Estimated by a model fitted to DFT

Compound	Symmetry	System	Theory	Result
monoclinic HfO2	P21/c	complex formed by vanadium at an interstitial site and Fe at an interstitial site	ML-predicted HSE06 hybrid DFT	binding energy Eb (Fe_i⁰ + vanadium_i⁻ ⇌ (Fe_i–vanadium_i)⁻, > 0 is attractive) 0.74 eV
h-BN	P63/mmc	Cl on N's site next to interstitial Cu	ML-HSE06 hybrid DFT	binding energy Eb (Cl_N²⁺ + Cu_i⁺ ⇌ (Cl_N–Cu_i)³⁺, > 0 is attractive) -1.63 eV
corundum (Al2O3)	-	complex formed by Al-site Ti and Al-site Sc	ML-estimated HSE06 hybrid DFT	binding energy Eb (Sc_Al⁰ + Ti_Al⁰ ⇌ (Sc_Al–Ti_Al)⁰, > 0 is attractive) 0.13 eV
diamond cubic Si	Fd-3m	interstitial Cu next to interstitial Si	ML-HSE06 hybrid DFT	binding energy Eb (Fermi energy at mid-gap, > 0 is attractive) 0.8 eV
wurtzite AlN	-	complex formed by Al-site Mn and N-site C	surrogate HSE06 hybrid DFT	binding energy Eb (neutral defects, > 0 is attractive) 1.32 eV